Please note that all values here are machine-learned estimates of the indicated method's results, not actual calculations or measurements. Some random noise has been added.

With the ML-estimated r2SCAN functional, the segregation energy (final minus initial energy as the dopant leaves the semiconductor interior for the best interface site) for the N_i defect at the boundary between Ge(001) and a film of SrSi (remark: an idealized interface) works out to -3.3 eV.
According to ML-estimated HSE06, the vacancy-dopant cluster binding energy (amount by which the neutral cluster lies below all its isolated neutral parts) for a monovacancy with two Al and one B substituted in its first shell in Si (Fd-3m) equals about 3.0 eV.
Next is a defect pair in Ge (Fd-3m) with Sn on a host lattice site next to an interstitial Ag atom, where ML-estimated HSE06 puts the binding energy (energy released when two neutral defects form a neutral pair) at 0.7 eV.
Q: What is the ML-estimated r2SCAN+rVV10 impurity-modified work of separation for C49-type TiSi2(001) coated with Au(111), with 8.4e14 Cl atoms per square centimetre at the boundary (remark: this method has passed no lab check, and failed one on pairs that react)? A: 0.6 J/m².
The entry for Na(110)/C54-type TiSi2(001) with O at a dose of 5.1e14 cm^-2 between film and substrate (remark: this method has passed no lab check, and failed one on pairs that react) records the ML-estimated r2SCAN+rVV10 work of separation (relaxed separated slabs minus the joined interface, per unit area, with the impurity on its preferred side) as 1.5 J/m2.
For substitutional C on the Si site at an interface site in the CoAl/Si(001) stack (remark: an idealized interface), the ML-estimated r2SCAN best-site segregation energy is -0.51 eV.
Turning to interstitial Li at the buried interface of HfRu-covered Si(110) (remark: an idealized interface), the ML-estimated r2SCAN segregation energy per atom (most stable interface position minus a position inside the semiconductor) amounts to -0.94 eV.
For a pair of adjacent defects in monolayer MoTe2 comprising Be at a site normally held by Te and As on the Mo sublattice, the defect binding energy (pair and separate parts all uncharged, positive means bound) expected from ML-estimated HSE06 is 1.35 eV.
